Estimates from a network trained on simulations for possibly hypothetical materials (not calculations):

compound & symmetry & system & functional & result \\
\hline
VNa$_3$OS$_3$ (100) & Cmc2$_1$, No. 36 & - & ML-r²SCAN & E$_{surf}$ 0.26 J m⁻² \\
ordered Ni$_3$Sn$_{0.5}$Si$_{0.5}$ & P4/mmm, No. 123 & - & ML-r²SCAN & room-temperature resistivity 28.7 micro-ohm cm \\
BaNi3Ga2 & P6/mmm & - & ML-r²SCAN & room-temperature resistivity 18.3 micro-ohm cm \\
Bi12MgO20 & I23 & Bi and Mg on each other's sites, charge: 0 & ML-r2SCAN+U & formation energy of a pair of neighbouring anti-site defects 0.64 eV \\